Approximate values from a learned model for known or invented materials (not calculations)

Compound, Symmetry, Case, Functional, Remark, Result
LaBiNa2O2Te2, "P4mm, no. 99", V_La defect, ML-DD-RSH-CAM, further charges may be stable, (1-/0) level's depth below the conduction band minimum 1.37 eV
SrAu3Zr8, "P63/m, no. 176", -, ML-r2SCAN, -, CIELAB lightness 80.0
Pa6PtSe3S2, "C2/m, no. 12", -, ML-r2SCAN+rVV10, -, width of the hyperbolic region 0.000 eV
Ti3Cr13P12, "Imm2, no. 44", -, ML-r2SCAN, -, bulk resistivity × electron mean free path 53.0 ×10⁻¹⁶ Ω m²